1. a-Zn<sub>43</sub>Hf<sub>22</sub>Se<sub>35</sub>: ML-r2SCAN+rVV10 (remark: a learned potential made the glass) Young's modulus E 65 GPa
2. Fe<sub>67</sub>Co<sub>25</sub>P<sub>8</sub> metallic glass: ML-r2SCAN (remark: a learned potential made the glass; the modulus is about 15% above a fully relaxed glass's) Young's modulus E 152 GPa
3. amorphous 44.9In<sub>2</sub>O<sub>3</sub>·55.1MgO: ML-r2SCAN+rVV10 (remark: a learned potential made the glass) Young's modulus E 115 GPa
4. a-Hf<sub>25</sub>Sb<sub>45</sub>Te<sub>30</sub>: ML-r2SCAN+rVV10 (remark: a learned potential made the glass) Young's modulus E 40.0 GPa
5. amorphous 55.8ZrO<sub>2</sub>·21.2Ta<sub>2</sub>O<sub>5</sub>·23HfO<sub>2</sub>: ML-r2SCAN+rVV10 (remark: a learned potential made the glass) Young's modulus E 123 GPa
6. amorphous Fe41H38Al21 at 2.088 g/cm³: ML-r2SCAN+rVV10 (remark: a learned potential made the glass) Young's modulus E 136 GPa
7. Ba<sub>66</sub>Si<sub>34</sub> metallic glass: ML-r2SCAN (remark: a learned potential made the glass; the modulus is about 15% above a fully relaxed glass's) Young's modulus E 21.8 GPa
8. amorphous Fe84Si16 at 2.515 g/cm³: ML-r2SCAN+rVV10 (remark: a learned potential made the glass) Young's modulus E 198 GPa
9. a-Si<sub>62</sub>B<sub>24</sub>N<sub>14</sub> (ρ = 1.885 g/cm³): ML-r2SCAN+rVV10 (remark: a learned potential made the glass) Young's modulus E 89 GPa
10. a-Si<sub>0.72</sub>Al<sub>0.28</sub>O<sub>1.447</sub>N<sub>0.276</sub>: ML-r2SCAN+rVV10 (remark: a learned potential made the glass) Young's modulus E 105 GPa
11. a-Hf<sub>24</sub>Cu<sub>19</sub>Ca<sub>3</sub>B<sub>54</sub>: ML-r2SCAN (remark: a learned potential made the glass; the modulus is about 15% above a fully relaxed glass's) Young's modulus E 176 GPa
12. Mo<sub>77</sub>Ti<sub>3</sub>B<sub>20</sub> metallic glass: ML-r2SCAN (remark: a learned potential made the glass; the modulus is about 15% above a fully relaxed glass's) Young's modulus E 205 GPa
13. a-Si<sub>0.71</sub>Ba<sub>0.29</sub>O<sub>0.684</sub>N<sub>0.684</sub>: ML-r2SCAN+rVV10 (remark: a learned potential made the glass) Young's modulus E 89 GPa
14. a-Ga<sub>27</sub>Ge<sub>7</sub>Te<sub>66</sub>: ML-r2SCAN+rVV10 (remark: a learned potential made the glass) Young's modulus E 25.2 GPa
15. a-Fe<sub>58</sub>B<sub>8</sub>P<sub>34</sub>: ML-r2SCAN (remark: a learned potential made the glass; the modulus is about 15% above a fully relaxed glass's) Young's modulus E 155 GPa
16. amorphous 82.7SiO<sub>2</sub>·15.3TiO<sub>2</sub>·2Na<sub>2</sub>O: ML-r2SCAN+rVV10 (remark: a learned potential made the glass) Young's modulus E 62 GPa
17. amorphous La78Fe22 oxynitride with 59% N: ML-r2SCAN+rVV10 (remark: a learned potential made the glass) Young's modulus E 71 GPa
18. amorphous 37.4In<sub>2</sub>O<sub>3</sub>·25.2Al<sub>2</sub>O<sub>3</sub>·19.5SnO<sub>2</sub>·17.9ZnO: ML-r2SCAN+rVV10 (remark: a learned potential made the glass) Young's modulus E 118 GPa
19. Nb<sub>84</sub>Mg<sub>16</sub> metallic glass: ML-r2SCAN+rVV10 (remark: a learned potential made the glass) Young's modulus E 92 GPa
20. amorphous Al76P24 oxide: ML-r2SCAN+rVV10 (remark: a learned potential made the glass) Young's modulus E 115 GPa
21. a-Zr<sub>0.41</sub>Hf<sub>0.33</sub>La<sub>0.26</sub>O<sub>1.654</sub>N<sub>0.144</sub>: ML-r2SCAN+rVV10 (remark: a learned potential made the glass) Young's modulus E 121 GPa
22. amorphous 49.3Ta<sub>2</sub>O<sub>5</sub>·50.7ZrO<sub>2</sub>: ML-r2SCAN+rVV10 (remark: a learned potential made the glass) Young's modulus E 104 GPa
23. amorphous 61.5ZnO·28.6HfO<sub>2</sub>·9.9Ga<sub>2</sub>O<sub>3</sub>: ML-r2SCAN+rVV10 (remark: a learned potential made the glass) Young's modulus E 106 GPa
24. amorphous Si61Na20Al19 oxide: ML-r2SCAN+rVV10 (remark: a learned potential made the glass) Young's modulus E 63 GPa
25. amorphous Si81H19 at 2.897 g/cm³: ML-r2SCAN+rVV10 (remark: a learned potential made the glass) Young's modulus E 157 GPa
26. a-Nb<sub>45</sub>In<sub>5</sub>As<sub>50</sub>: ML-r2SCAN+rVV10 (remark: a learned potential made the glass) Young's modulus E 96 GPa
27. a-Sb<sub>21</sub>Te<sub>21</sub>Se<sub>58</sub>: ML-r2SCAN+rVV10 (remark: a learned potential made the glass) Young's modulus E 18.6 GPa
28. amorphous 79.5ZrO<sub>2</sub>·12Ta<sub>2</sub>O<sub>5</sub>·8.4Nb<sub>2</sub>O<sub>5</sub>: ML-r2SCAN+rVV10 (remark: a learned potential made the glass) Young's modulus E 122 GPa
29. Fe<sub>42</sub>Co<sub>21</sub>Ta<sub>7</sub>B<sub>30</sub> metallic glass: ML-r2SCAN (remark: a learned potential made the glass; the modulus is about 15% above a fully relaxed glass's) Young's modulus E 204 GPa
30. Zr<sub>62</sub>Nb<sub>29</sub>Si<sub>9</sub> metallic glass: ML-r2SCAN (remark: a learned potential made the glass; the modulus is about 15% above a fully relaxed glass's) Young's modulus E 85 GPa
31. a-B<sub>95</sub>H<sub>5</sub> (ρ = 3.220 g/cm³): ML-r2SCAN+rVV10 (remark: a learned potential made the glass) Young's modulus E 637 GPa
32. a-Al<sub>53</sub>N<sub>47</sub> (ρ = 2.342 g/cm³): ML-r2SCAN+rVV10 (remark: a learned potential made the glass) Young's modulus E 239 GPa